Output of a DFT surrogate for known or invented materials

amorphous Ge0.8Zr0.2O2 on GaAs by ML-r²SCAN with hybrid band edges (remark: a learned potential made the glass; this method failed a lab check) => conduction band offset (Ge<sub>0.8</sub>Zr<sub>0.2</sub>O<sub>2</sub> relative to GaAs) 1.15 eV
a-Si<sub>0.9</sub>P<sub>0.1</sub>O<sub>2.05</sub> on MoTe<sub>2</sub> monolayer by ML-r²SCAN with hybrid band edges (remark: a learned potential made the glass; this method failed a lab check) => conduction band offset (Si<sub>0.9</sub>P<sub>0.1</sub>O<sub>2.05</sub> relative to MoTe<sub>2</sub>) 2.38 eV
a-Ti<sub>0.9</sub>Al<sub>0.1</sub>O<sub>1.95</sub> on GaN by ML-r²SCAN with hybrid band edges (remark: a learned potential made the glass; this method failed a lab check) => conduction band offset (Ti<sub>0.9</sub>Al<sub>0.1</sub>O<sub>1.95</sub> relative to GaN) 0.69 eV
a-Si<sub>0.7</sub>Zr<sub>0.3</sub>O<sub>2</sub> on GaN by ML-r²SCAN with hybrid band edges (remark: a learned potential made the glass; this method failed a lab check) => conduction band offset (Si<sub>0.7</sub>Zr<sub>0.3</sub>O<sub>2</sub> relative to GaN) 3.18 eV